ML estimates for materials that may not exist.

ML-r2SCAN with HSE06 band edges run on LuY3O6 in C2, Ni on Lu's site (remark: further charges may be stable) finished: charge-state transition level (+1/0) referenced to the VBM = 1.3 eV
ML-HSE06 run on silicon oxide phosphate in #148, As substituting for Si (As_Si) (remark: further charges may be stable) finished: charge-state transition level (+1/0) referenced to the VBM = 4.1 eV